# Values estimated by a neural network for known or invented materials (not simulated directly)

YIr2 on top of aluminum nitride (0001) by ML-r²SCAN -> interfacial energy per unit area (γ_int) 1.80 J/m^2
Sc(0001) on Mg-ended KMgF3(001) (cubic perovskite structure) by ML-r2SCAN+rVV10 (remark: this method failed a lab check) -> work of separation (WoS) 0.83 J/m^2
Fe3Pd4Ga(001) (P4/mmm, #123) by ML-r²SCAN -> adsorption energy E_ads of O at the r2SCAN level 0.02 eV
hafnium pyrovanadate (C2, #5) by ML-r²SCAN -> effective mass of electrons 1.66 m_0